{"compound": "lead molybdenum oxide Pb2MoO5", "space_group": "P2_1/c", "method": "ML-r²SCAN+rVV10", "cohesive energy [eV/atom]": 5.1}
{"compound": "sodium silver antimonide Na2AgSb", "space_group": "Cmcm", "method": "ML-HSE06", "predicted least direct gap [eV]": 1.2}
{"compound": "Mg3AlB8", "space_group": "I-4m2", "method": "ML-r2SCAN", "least unscreened plasma energy over polarisations [eV]": 3.7}
{"compound": "BaPt5Ge2", "space_group": "Pnma", "method": "ML-r2SCAN", "lowest plasmon [eV]": 13}